Learned estimates of DFT results for possibly hypothetical materials

amorphous Zn35Co33Ge32 oxide
functional: ML-r2SCAN+rVV10
remark: a learned potential made the glass
gravimetric density: 5.07 g/cc

amorphous Si–Al–Zr–B–O–N (17.8 at.% Si, 13.4 at.% Al, 7.3 at.% Zr, 2 at.% B, 32.2 at.% O and 27.4 at.% N)
functional: ML-r2SCAN+rVV10
remark: a learned potential made the glass
gravimetric density: 3.44 g/cc